Rough figures, taken from calculations and perturbed at random

approximate HSE06 predicts that a vacancy on the carbon site paired with a hydrogen interstitial in diamond has a binding energy (positive if they attract) (between neutral defects) of 6.16 eV.

approximate HSE06 gives nitrogen in place of one oxygen atom paired with a H_i interstitial in periclase (MgO) a neutral complex dissociation energy of 5.38 eV.

approximate HSE06 predicts that Ti on Hf's site next to Y on Hf's site in Hf0.5Zr0.5O2 in hafnia's polar orthorhombic form, with Hf and Zr in alternate (001) planes has an equilibrium binding energy at the conduction band's bottom of -0.15 eV.

approximate HSE06 predicts that mobile interstitial Fe carrying total charge +1 in bulk 2H-WSe2 (unpaired electrons: 3) has a kinetic barrier to long-range diffusion (within the (0 0 1) plane) of 0.39 eV.

approximate r2SCAN predicts that P substituting N and migrating via a N vacancy in WC-type TaN has a migration enthalpy (within the (0 0 1) plane) of 5.27 eV.

approximate HSE06 gives the 1NN complex of an empty Zn lattice site with W substituting for In in crystalline InGaZnO4, with Ga and Zn ordered in rows (remark: the host may rearrange around v_Zn(0)) a binding energy (positive if they attract) (between neutral defects) of 4.36 eV.

approximate HSE06 predicts that Ta on Hf's site next to Y on Hf's site in polar orthorhombic HfO2 (remark: some electrons of Ta_Hf–Y_Hf(-5) may be the host's own; Ta_Hf–Y_Hf(-5) may not be converged; some electrons of Ta_Hf–Y_Hf(-6) may be the host's own; Ta_Hf–Y_Hf(-6) may not be converged) has a -5/-6 ionization level above the VBM of 5.61 eV.

approximate r2SCAN predicts that Zn on the Pt site paired with a Pt vacancy in Pt in Fm-3m (fcc) has a kinetic barrier to long-range diffusion (in all three dimensions) of 1.14 eV.